At the ML model of the study of adsorption in HSE06+D4 (starting from r2SCAN's structures) level, a (21$\bar{3}$1) slab of Co$_4$Ga$_3$Sn in R3 shows an adsorption energy of hydrogen from HSE06 with the D4 dispersion correction of -0.68 eV. According to ML-RPBE, a (0001) slab of NdZn$_2$Cr in R$\bar{3}$m has a ΔE_N (RPBE) of -1.28 eV. At the ML-DFT (PBEsol) level, the (01-11) surface of Hf4CAs2N in P-3m1 shows a surface energy of 1.76 J m-2. According to ML-DFT (r2SCAN), Ga$_4$O$_2$(InO$_4$)(InO$_3$) in Pmn2$_1$ has a bulk modulus B of 168 GPa. According to ML-DFT (r2SCAN), a (001) slab of LaPdAu in Cmcm has an E$_{vac}$ − E$_F$ of 3.64 eV. At the ML-DFT (PBEsol) level, Li4Ir in I4/m shows a bulk modulus B of 38.2 GPa. At the ML-DFT (r2SCAN) level, a-Te$_{0.49}$S$_{0.3}$Ge$_{0.21}$ (remark: a learned potential made the glass) shows a static dielectric constant ε$_0$ of 16.4. At the ML-DFT (r2SCAN) level, AgNb$_2$BSe$_2$ in P3m1 shows a bulk modulus B of 115 GPa. At the ML model of a dielectric-dependent hybrid + spin-orbit coupling level, the interface of Ag$_{0.5}$K$_{0.5}$NbO$_3$ with SrTi$_{0.5}$Sn$_{0.5}$O$_3$, coherently strained to (001)-oriented BaTiO$_3$ (remark: this method failed a lab check) shows a band offset VBM(K$_{0.5}$Ag$_{0.5}$NbO$_3$) − VBM(SrSn$_{0.5}$Ti$_{0.5}$O$_3$) of 0.67 eV. At the ML model of a learned potential level, amorphous As13Si11Te76 shows a density of 5.20 g/cm3. According to ML-HSE06 + spin-orbit coupling, In0.875Al0.125As/In0.125Al0.875As0.6875Sb0.3125 on GaAs0.6875P0.3125(001) (remark: this method failed a lab check) has a band offset VBM(In$_{0.875}$Al$_{0.125}$As) − VBM(In$_{0.125}$Al$_{0.875}$As$_{0.6875}$Sb$_{0.3125}$) of 0.07 eV. According to ML-DFT (r2SCAN), Cu alloyed with I (T = 400 K) has a grain boundary segregation free energy of -1.32 eV. According to ML-r2SCAN+rVV10, a rhenium(10$\bar{1}$0) contact to 1L-GaS has an unrelaxed work of separation W$_{sep}$ of 1.67 J m-2. According to ML-DFT (r2SCAN), Rb$_2$Ba$_3$Sr$_3$Sn$_5$ in Pnma has a static dielectric constant ε$_0$ of 21.3. According to ML-r2SCAN+rVV10, the cadmium(0001)/Ca-terminated orthorhombic perovskite-structured calcium zirconate (010) interface (remark: this method failed a lab check) has an ideal work of separation of 0.68 J m-2. According to ML-HSE06 + spin-orbit coupling, the interface of indium arsenide with CdSe$_{0.25}$S$_{0.75}$, coherently strained to (110)-oriented InP (remark: this method failed a lab check) has a band offset CBM(CdS$_{0.75}$Se$_{0.25}$) − CBM(InAs) of 0.16 eV. At the ML-r2SCAN+rVV10 level, Cs$_2$MnP$_2$Ir in F$\bar{4}$3m shows a predicted VBM–CBM gap of 0.00 eV. At the ML-r2SCAN with HSE06 band edges level, W vacancy in NaYMnWO6 in P21 (in the growth that favours it most) (remark: further charges may be stable) shows a formation energy with the Fermi level at midgap of 3.17 eV. According to ML-DFT (r2SCAN), Ge2OF2 in C2/m has a m$_e$* of 1.05 mₑ. According to ML-DFT (r2SCAN), Hf$_2$RuZn in Fm$\bar{3}$m has a modulus of rigidity of 57 GPa. At the ML-hybrid DFT (HSE06) level, RbKAg$_4$Te$_3$ in C2/m shows an ε$_∞$ of 7.03. At the ML-DFT (r2SCAN) level, Ta2VIr in P4/mmm shows a modulus of rigidity of 100 GPa. According to ML-r2SCAN+rVV10, the molybdenum(110)/silicon carbide (110) (zinc blende type) interface (remark: this method failed a lab check) has an ideal work of separation of 4.13 J m-2. According to ML-DFT (r2SCAN), Ag$_2$V$_3$TeS$_6$ in Amm2 has a predicted VBM–CBM gap of 0.00 eV. According to ML-hybrid DFT (HSE06), RbLaF$_4$ in P4/mmm has a predicted VBM–CBM gap of 8.65 eV. At the ML-DFT (r2SCAN) level, Ca2In in Pnma shows an electron-phonon resistivity at 300 K of 102 μΩ cm. At the ML-r2SCAN+rVV10 level, ZnPo in P1 (temperature: 300) shows a directionally averaged lattice thermal conductivity κ$_l$ at 300 K for a monoisotopic composition (Peierls–Boltzmann equation, r2SCAN) of 4.9 W/mK. At the ML-r2SCAN+rVV10 level, amorphous Hf61Y34Zn5 oxide (remark: a learned potential made the glass) shows a formation energy of -3.72 eV/atom. At the ML-r2SCAN+rVV10 level, La$_3$U$_5$Sb$_4$MoPd$_3$ in P4mm shows a bulk modulus B of 82 GPa. According to ML-DFT (r2SCAN), Ni alloyed with Tl (T = 900 K) has a grain boundary segregation free energy of -0.96 eV. According to ML-r2SCAN+rVV10 with HSE06 band edges, tetragonal niobium phosphide (101) on cubic yttrium oxide (110) (remark: this method failed a lab check) has a Φ$_{Bn}$ of 1.89 eV. According to ML-DFT (r2SCAN), amorphous silicon lutetium barium oxynitride (Si$_{0.54}$Lu$_{0.35}$Ba$_{0.11}$O$_{1.269}$N$_{0.298}$) (remark: a learned potential made the glass) has a static dielectric constant ε$_0$ of 10.1.